{"compound": "Ca3MgSnTe5", "space_group": "P3m1", "system": "interstitial C", "method": "an ML model of the study of a defect (r²SCAN+rVV10, against HSE06's band edges, with one trapped carrier's self-interaction removed)", "remark": "further charges may be stable", "formation energy of the defect with the Fermi level at mid-gap, under growth conditions that favour it [eV]": 3.89}
{"compound": "Ba2IrPdGa6", "space_group": "R-3m", "method": "ML-r2SCAN", "estimated energy gap [eV]": 0.00}
{"compound": "Be3CdHg4Te8", "space_group": "P-4m2", "method": "ML-r2SCAN", "r2SCAN electronic dielectric constant": 9.7}
{"compound": "non-crystalline (HfO2)0.702(SiO2)0.251(Al2O3)0.047", "method": "ML-r²SCAN with HSE06's shift", "remark": "a learned potential made the glass; this method failed a lab check", "estimated Tauc gap [eV]": 5.73}
{"compound": "Al(001) on Y2SiO5(001) (X2 oxyorthosilicate structure)", "method": "ML-r²SCAN+rVV10 with HSE06 band edges", "Schottky barrier to the conduction band [eV]": 2.47}
{"compound": "non-crystalline (La2O3)0.615(TiO2)0.291(Nb2O5)0.094", "method": "ML-r²SCAN+rVV10", "remark": "a learned potential made the glass", "density (d) [g/cc]": 5.82}
{"compound": "monolayer PdSe2 on WSi2(110)", "method": "ML-r²SCAN+rVV10", "unrelaxed W_sep [J m-2]": 2.38}
{"compound": "amorphous SiO2/HfO2 with a mixed-oxide dipole layer (75% Sc, 25% Ge)", "method": "ML-r2SCAN", "remark": "a learned potential made the glass; this method failed a lab check; the HfO2 is largely crystalline", "gate threshold voltage shift [V]": -0.119}
{"compound": "Ag2BeSiSe4", "space_group": "I-42m", "system": "temperature: 300", "method": "ML-r2SCAN", "κL (avg., isotopically pure, 300 K, r2SCAN-BTE) [W m⁻¹ K⁻¹]": 1.10}
{"compound": "Pt (111) on a MnP-structured PtSi (111) substrate", "method": "ML-r²SCAN+rVV10", "remark": "this method failed a lab check", "interfacial cleavage energy [J m-2]": 3.59}
{"compound": "trigonal MgBr2 (0001)/cubic Ar (100) heterostructure", "method": "ML-r²SCAN+rVV10 with HSE06 band edges", "valence band discontinuity ΔEv (positive if higher in MgBr2) [eV]": 3.15}
{"compound": "A15 Ta", "system": "Rh at infinite dilution", "method": "ML-r2SCAN", "solution enthalpy referenced to the pure solute element [eV]": -1.66}